formula & theory & free energy of segregation to grain boundaries [eV] \\
\hline
calcium in tantalum at 750 K & ML-r2SCAN & -1.16 \\
bismuth in platinum at 400 K & ML-r2SCAN & -0.76 \\
nitrogen in rhodium at 900 K & ML-r2SCAN & -0.84 \\
C in Rh at 900 K & ML-r2SCAN & -0.72 \\
H in Ti at 800 K & ML-r2SCAN & 0.01 \\
phosphorus in ruthenium at 850 K & ML-r2SCAN & -1.39 \\
potassium in gold at 400 K & ML-r2SCAN & -1.05 \\
zirconium in tantalum at 400 K & ML-r2SCAN & -0.55 \\
N in Cu at 400 K & ML-r2SCAN & -0.68 \\
nitrogen in copper at 650 K & ML-r2SCAN & -0.60 \\
rhenium in aluminum at 400 K & ML-r2SCAN & -0.31 \\
strontium in cobalt at 500 K & ML-r2SCAN & -2.00 \\
hydrogen in nickel at 700 K & ML-r2SCAN & -0.27 \\
tungsten in platinum at 700 K & ML-r2SCAN & -0.03 \\
selenium in copper at 500 K & ML-r2SCAN & -0.83 \\
germanium in copper at 900 K & ML-r2SCAN & -0.37 \\